Estimated by a model fitted to DFT

{"compound": "theta-Al2O3", "system": "pair made of Ni at an interstitial site and a B substitutional on Al (Ni_{i}–B_{Al})", "method": "surrogate HSE06", "remark": "shallow levels aren't counted", "transition level above valence band (+3/+2) [eV]": 0.09}
{"compound": "orthorhombic HfO2", "space_group": "Pca2_1, orthorhombic", "system": "pair made of Cu at an interstitial site and an O vacancy (Cu_{i}–V_{O})", "method": "estimated HSE06", "remark": "shallow levels aren't counted", "transition level above valence band (-4/-5) [eV]": 6.07}